Task: estimate the ML-r²SCAN+rVV10 result for the (10-14) face of indium tin telluride InSnTe3 (R-3, no. 148) (from the bulk band edges).
Answer: IP 5.43 eV

Q: What does ML-r²SCAN+rVV10 give for the (2 0 -1) face of InSb2S4F (C2/m, no. 12) (from the bulk band edges)?
A: The IP is 5.84 eV.

Task: estimate the ML-r²SCAN+U result for the (100) surface of LaCo3O6 (C2/m) (from the bulk band edges).
Answer: IP 4.75 eV

Task: estimate the ML-HSE06 result for the (100) surface of AlZn4Cd2NO6 (P1) (from the bulk band edges).
Answer: IP 6.33 eV

Task: estimate the ML-r2SCAN result for the (01-12) surface of Li2In3SbO8 (R-3m) (from the bulk band edges).
Answer: IP 6.59 eV

Q: What does ML-r2SCAN give for the (100) surface of Ba3Sn2O7 (Cmc21) (from the bulk band edges)?
A: The IP is 4.13 eV.

Q: What does ML-HSE06 give for the (10-10) surface of LiInN (P63/mmc) (from the bulk band edges)?
A: The IP is 3.70 eV.

Task: estimate the ML-r²SCAN+U result for the (001) surface of IrVO4 (C2/m) (from the bulk band edges).
Answer: IP 6.04 eV

Task: estimate the ML-r2SCAN result for the (1 1 1) face of SbSiO4F (Pban, no. 50) (from the bulk band edges).
Answer: IP 9.17 eV

Q: What does ML-HSE06 give for the (2 1 0) face of lead fluoride PbF3 (Fm-3m, no. 225) (from the bulk band edges)?
A: The IP is 8.65 eV.

Q: What does ML-r²SCAN+rVV10 give for the (0 1 0) face of germanium diselenide (Ibam, no. 72) (from the bulk band edges)?
A: The IP is 5.95 eV.

Q: What does ML-r²SCAN+rVV10 give for the (10-14) surface of YAgTeS (R-3m) (from the bulk band edges)?
A: The IP is 5.20 eV.